ordered Hf₀.₅Ti₀.₅O₂ in P2/c, substitutional Nb impurity at the Ti site; ML-r²SCAN with HSE06 band edges (remark: further charges may be stable); (+1/0) CTL above the VBM 3.85 eV
Ag2InGaO4 in P-3m1, Co on Ga's site; ML-HSE06 (remark: further charges may be stable); (+1/0) CTL above the VBM 0.17 eV
beta-NaFeO2-type magnesium tin nitride, substitutional Al impurity at the Sn site; ML-DD-RSH-CAM (remark: further charges may be stable); (+1/0) CTL above the VBM 0.45 eV
ScWN₃ in P2₁/m, substitutional Zr impurity at the Sc site; ML-r²SCAN with HSE06 band edges (remark: further charges may be stable); (+1/0) CTL above the VBM 2.34 eV
ordered Ba₀.₂₅Sr₀.₇₅O in Cmmm, substitutional Cl impurity at the O site; ML-HSE06 (remark: further charges may be stable); (+1/0) CTL above the VBM 4.20 eV
ordered Rb₀.₅K₀.₅ScS₂ in P-6m2, K on the Rb site; ML-HSE06 (remark: further charges may be stable); (+1/0) CTL above the VBM 0.01 eV
AuOF in R-3, substitutional Cl impurity at the O site; ML-HSE06 (remark: further charges may be stable); (+1/0) CTL above the VBM 2.15 eV
CaTeO3 in P21, Te on Ca's site; ML-r²SCAN with HSE06 band edges (remark: further charges may be stable); (+1/0) CTL above the VBM 2.53 eV
ordered Hg₀.₂₅Cd₀.₇₅Te in P-4m2, substitutional La impurity at the Hg site; ML-r²SCAN+rVV10 with HSE06 band edges (remark: further charges may be stable); (+1/0) CTL above the VBM 1.09 eV
silicon carbide (SiC) in P6₃mc, substitutional P impurity at the Si site; ML-r²SCAN with HSE06 band edges (remark: further charges may be stable); (+1/0) CTL above the VBM 2.94 eV
Li3GaO3 in P21/c, Ir on Li's site; ML-HSE06 (remark: further charges may be stable); (+1/0) CTL above the VBM 3.51 eV
NdPS in Pnma, Cl on S's site; ML-r²SCAN with HSE06 band edges (remark: further charges may be stable; 4f levels left out); (+1/0) CTL above the VBM 0.72 eV
MgZn₂Te₃ in Imm2, Te on the Zn site; ML-r²SCAN with HSE06 band edges (remark: further charges may be stable); (+1/0) CTL above the VBM 0.59 eV
LiCu₂PSe₄ in I-42m, substitutional Yb impurity at the Li site; ML-r²SCAN with HSE06 band edges (remark: further charges may be stable); (+1/0) CTL above the VBM 1.56 eV
Cu₃NbTe₄ in P-43m, H interstitial; ML-r²SCAN+rVV10 with HSE06 band edges (remark: further charges may be stable); (+1/0) CTL above the VBM 0.56 eV
MgO in Cmmm, Fe on Mg's site; ML-HSE06 (remark: further charges may be stable); (+1/0) CTL above the VBM 3.03 eV